- largely disordered AgOs/a-HfO₂ interface: ML-r2SCAN (remark: a learned potential made the glass) unrelaxed work of separation 1.05 J/m²
- CdS(10-10) with an IrSn₂ overlayer: ML-r²SCAN with HSE06 band edges (remark: this method failed a lab check) electron barrier 0.32 eV
- monoclinic Ga₂F₅·2H₂O (C2/c): ML-HSE06 estimated band gap 5.99 eV
- Ge(111) with a PtCoO₂ overlayer: ML-r2SCAN interface energy -1.96 J/m²
- triclinic HgFeNbGe₂O₉ (P-1), point defect Feᵢ: ML-HSE06 (remark: further charges may be stable) transition level above valence band (+1/0) 3.14 eV
- rhombohedral BiBaRbTeO₆ (R3): ML-r2SCAN electronic permittivity by r2SCAN 4.83
- tetragonal NbCuPt₂ (P4/mmm): ML-PBEsol+SOC phonon-limited resistivity at 300 K 11.6 μΩ cm
- Co(0001) on Ta2O5(110) (B-type pentoxide structure): ML-r²SCAN+rVV10 with HSE06 band edges electron barrier 1.75 eV
- orthorhombic Ag₂Te₅H₂₄C₈Se₅O₂ (Imm2), Ag vacancy hopping, ion charge: 1, path: the easiest: ML-HSE06 on a learned potential's paths migration barrier 0.44 eV
- BaSr2MgSi2O8 (P-3m1), F on O's site: ML-r²SCAN with HSE06 band edges (remark: further charges may be stable) transition level above valence band (+1/0) 5.48 eV
- Zn3Ga2S6 (R3): ML-HSEsol static permittivity 8.3
- alpha-cadmium diphosphide: ML-r2SCAN static permittivity 10.7
- Ge(110) with a ZrGe overlayer: ML-r²SCAN with HSE06 band edges (remark: this method failed a lab check) electron barrier 0.53 eV
- monoclinic Ga₇Rh₄Y₃ (C2/m): ML-r2SCAN plasma frequency 3.51 eV
- Fm-3m ScN(100) on Fm-3m Be2C(111): ML-r²SCAN+rVV10 with HSE06 band edges valence offset (film less substrate) -0.70 eV
- tetragonal Ag₃In₁₅BaTe₂₄S₃ (P-42m): ML-HSE06 estimated band gap 0.59 eV